ML estimates for known or invented materials (not simulated directly).

formula & symmetry & case & method & remark & result \\
\hline
P63/mmc Co(0001) on Fm-3m YN(100) & - & - & ML-r2SCAN+rVV10 with HSE06 band edges & this method failed a lab check & n-type SBH -0.06 eV \\
Cd(0001) on AlF3(11−20) (rhombohedral trifluoride structure) & - & - & ML-r2SCAN+rVV10 & this method failed a lab check & work of separation (WoS) 0.22 J m-2 \\
Sc & Pm-3n & dilute W solute & ML-r2SCAN & - & solution energy referenced to the solute's elemental chemical potential 1.08 eV \\
Cs$_{2}$As$_{6}$Te & No. 8 & - & ML-r2SCAN+rVV10 & - & static dielectric constant 7.7 \\
Cs2CeSc2S6 & C2/m & - & ML-r2SCAN+rVV10 & - & formation enthalpy -2.04 eV atom⁻¹ \\
Sc$_{2}$Ga$_{3}$Co$_{13}$ & No. 12 & - & ML-r2SCAN & - & predicted band gap 0.00 eV \\
amorphous As20Ge34Se5Te41 & - & - & ML-r2SCAN+D3 & a learned potential made the glass & formation energy per atom 0.07 eV atom⁻¹ \\
Y5C3 & I4/mcm & (112) surface & ML-r2SCAN & - & work function Φ 2.66 eV \\